Estimates from a network trained on simulations for possibly hypothetical materials:

[ML-HSE06] monoclinic Mn2SnO8 (space group C2/c), F_{O} (remark: further charges may be stable): E_CBM - E(+1/0) = 1.33 eV